Estimated by a model fitted to DFT

{"formula": "monoclinic HfO2", "case": "tellurium in place of one oxygen atom paired with tungsten replacing a hafnium atom", "xc": "estimated HSE06", "remark": "shallow levels aren't counted", "transition level above valence band (+2/+1) [eV]": 2.86}
{"formula": "θ-Al2O3", "case": "Se_O-Se_O complex", "xc": "ML-HSE06", "remark": "shallow levels aren't counted", "thermodynamic +2/+1 level above the valence band [eV]": 1.87}
{"formula": "wurtzite AlN", "sg": "P63mc", "case": "Na_Al-H_i complex", "xc": "ML-estimated HSE06", "remark": "shallow levels aren't counted", "location of ε(-1/-3) above the valence band edge [eV]": 4.81}
{"formula": "α-quartz SiO2", "case": "Sn_Si-Y_Si complex", "xc": "surrogate HSE06", "remark": "shallow levels aren't counted", "transition level above valence band (-1/-2) [eV]": 7.13}
{"formula": "4H-SiC", "case": "1NN complex of a single Cl interstitial with the Al_Si substitutional defect", "xc": "ML-predicted HSE06", "remark": "shallow levels aren't counted", "transition level above valence band (0/-2) [eV]": 2.89}
{"formula": "rutile GeO2", "case": "Br on O's site next to interstitial C", "xc": "ML-HSE06", "remark": "shallow levels aren't counted", "+2/+1 charge-state transition energy above the VBM [eV]": 2.37}
{"formula": "MgO", "sg": "Fm-3m", "case": "one Ca atom in place of a host Mg atom paired with La occupying one Mg site at nearest-neighbour distance", "xc": "estimated HSE06", "remark": "shallow levels aren't counted", "energy of the +1/0 transition above the valence band top [eV]": 6.45}
{"formula": "cubic Y2O3", "sg": "Ia-3", "case": "Na on the Y site paired with a Ni_i interstitial", "xc": "ML-estimated HSE06", "remark": "shallow levels aren't counted", "energy of the +2/+1 transition above the valence band top [eV]": 0.32}